According to an ML model of a dielectric-dependent hybrid + SOC, the PbSnO3/BaHf0.5Sn0.5O3 heterojunction (substrate: SrHf0.75Ti0.25O3(001)) (remark: this method failed a lab check) has a conduction band discontinuity ΔEc (positive if higher in BaHf0.5Sn0.5O3) of 2.8 eV.